Properties predicted by machine learning for real and hypothetical materials.

When the VSe2/single-layer Sb2Te3 junction is calculated with ML-r2SCAN+rVV10 with HSE06 band edges (remark: this method failed a lab check), the electron barrier is 0.42 eV. When Ca-site Ag (AgCa) in rhombohedral ordered CaBr0.5Cl1.5 (space group R-3m) is calculated with ML-HSE06 (remark: further charges may be stable), the transition level above valence band (+1/0) is 0.56 eV. We ran ML-HSE06 + spin-orbit coupling on the junction between Cd0.8125Zn0.1875S and In0.8125Ga0.1875As0.375P0.625 on a (001) InP substrate (remark: this method failed a lab check) and found that its hole barrier from the first layer into the second is -1.06 eV. We ran ML-r2SCAN+rVV10 on TiN(001) deposited on PbWO4(101) (remark: this method failed a lab check) and found that its work of separation is 0.71 J/m². We ran ML-r2SCAN+rVV10 on trigonal CaMn2Sb2 (20-21) (space group P-3m1) (from the bulk band edges) and found that its ionization energy is 3.93 eV. When a cubic Cu(111) contact to cubic AlAs(110) is calculated with ML-r2SCAN+rVV10 with HSE06 band edges (remark: this method failed a lab check), the electron barrier is 0.78 eV. When tetragonal LaNa2Sb2Al4Te2 (space group I4/mmm) is calculated with ML-r2SCAN+rVV10, the bulk modulus is 39.4 GPa. We ran ML-r2SCAN on a neutral vacant N site (VN) in tetragonal SrCaMgN2 (space group P4/n) (N-rich chemical potentials) and found that its defect formation energy is 3.16 eV. We ran ML-r2SCAN on Ta alloyed with Zn (T = 650 K) and found that its free energy of segregation to grain boundaries is -0.81 eV. We ran ML-HSE06 on gamma-Cu2V2O7 and found that its electronic permittivity is 4.38. We ran ML-r2SCAN on monoclinic CPONCl2 (space group P2_1/c) and found that its mean lattice thermal conductivity with one isotope of each element at 300 K by the Boltzmann equation in r2SCAN is 1.16 W/(m K). When a hexagonal BaAg5(0001) contact to cubic HfO2(110), fit 2 is calculated with ML-r2SCAN+rVV10 with HSE06 band edges (remark: this method failed a lab check), the electron barrier is 1.72 eV. When SrSnTe2 (space group R-3m) is calculated with ML-r2SCAN, the shear modulus is 22.5 GPa. When In-site Sn (SnIn) in orthorhombic ZnInAlO4 (space group Cmcm) is calculated with ML-DD-RSH-CAM (remark: further charges may be stable), the transition level above valence band (+1/0) is 4.82 eV. When amorphous As0.53Te0.27Ga0.2 is calculated with ML-r2SCAN (remark: a learned potential made the glass), the static dielectric constant is 18.7. We ran ML-r2SCAN+rVV10 on monoclinic YbYBr6 (space group C2) and found that its energy of formation is -1.98 eV/atom. When CuZn(110) deposited on PdCoO2(01−12) is calculated with ML-r2SCAN+rVV10 (remark: this method failed a lab check), the work of separation is 1.99 J/m². We ran ML-r2SCAN+rVV10 with HSE06 band edges on monolayer WSe2 on ZrC(100) (remark: this method failed a lab check) and found that its electron barrier is 0.49 eV. We ran ML-r2SCAN+rVV10 with HSE06 band edges on the Ti(10-10)/single-layer MoSSe (S side down) junction (remark: this method failed a lab check) and found that its electron barrier is 1.07 eV. We ran ML-r2SCAN with HSE06 band edges on a TaNi2Ga/AlSb(110) stack (remark: this method failed a lab check) and found that its electron barrier is 0.84 eV. When Y4W2CZn (space group P-3m1) is calculated with ML-r2SCAN, the shear modulus is 37.4 GPa. We ran an ML model of a dielectric-dependent hybrid + spin-orbit coupling on the junction between KTaO3 and PbSnO3 on a (001) KTaO3 substrate (remark: this method failed a lab check) and found that its hole barrier from the first layer into the second is -0.60 eV. When CuAu(101) deposited on corundum-structured Al2O3(01−12) is calculated with ML-r2SCAN+rVV10 (remark: this method failed a lab check), the work of separation is 1.00 J/m². When Hf3Cu8TcI24 (space group P21/c) is calculated with ML-HSE06, the estimated band gap is 1.56 eV. We ran ML-r2SCAN with hybrid band edges on a Lu2O3/InAs gate stack (remark: a learned potential made the glass; this method failed a lab check) and found that its electron barrier is 3.09 eV. We ran ML-r2SCAN+rVV10 on orthorhombic Sr2ScInO5 (space group Cmc2_1) and found that its mean electron mass is 0.44 m_e. When Dy-site Zr (ZrDy) in rhombohedral RbDyO2 (space group R-3m) is calculated with ML-r2SCAN with HSE06 band edges (remark: further charges may be stable; 4f levels left out), the transition level above valence band (+1/0) is 4.69 eV. We ran ML-r2SCAN with hybrid band edges on amorphous Lu2O3 on GaAs (remark: a learned potential made the glass; this method failed a lab check) and found that its electron barrier is 1.81 eV. When amorphous Ge0.73S0.23Si0.04 is calculated with ML-r2SCAN+rVV10 (remark: a learned potential made the glass), the density is 4.45 g/cm³. We ran ML-r2SCAN with HSE06 band edges on a NbRh/Ge(001) stack (remark: this method failed a lab check) and found that its electron barrier is 0.55 eV. When Se vacancy in Be2ZnSe3 (space group Cc) is calculated with ML-DD-RSH-CAM (remark: further charges may be stable), the transition level above valence band (0/-1) is 3.10 eV. We ran ML-DD-r2SCANH with spin-orbit coupling on monoclinic Co2GeP7Rh7S11 (space group Cm) and found that its estimated band gap is 0.77 eV.